Machine-learning estimates, not calculations

{"compound": "P-3m1 MgI2(0001) on P42/mnm CoF2(101)", "method": "ML-estimated r2SCAN+rVV10", "ideal work of separation (W_sep) [J/m²]": 0.27}